Neural-network predictions for known or invented materials

Crystal  Space group  Case  Functional  Remark  Result
ErZn₁₁Al  C2/m  -  ML-DFT-r2SCAN  -  elastic constant (C33) 173 GPa
La₇Ni₂Te₆P  R3̄m  -  ML-r2SCAN+rVV10  -  mean sound speed 2.41 km/s
Mg2RhPd  Fm-3m  -  ML-DFT-r2SCAN  -  interband ε2 (5 eV) 4.67
Au₈In₂Hf  Cm  -  ML-DFT-r2SCAN  -  density 15.9 g/cm³
Hf₄CuP  P4/mcc  -  ML-DFT-r2SCAN  -  formation energy with spin-orbit coupling -0.55 eV/atom
BiI₃  R3̄  C substitutional on Bi (CBi)  ML-r2SCAN+rVV10 with HSE06 band edges  further charges may be stable  transition level below conduction band (0/-1) 1.87 eV
Zr9Ag2Sn3Te3Se  Amm2  -  ML-DFT-r2SCAN  -  reflectance (650 nm) 48.6 %
C₈H₂₄MgGe₄N₂S₁₀  I4̄  -  ML-DFT-HSE06  -  predicted least direct gap 3.93 eV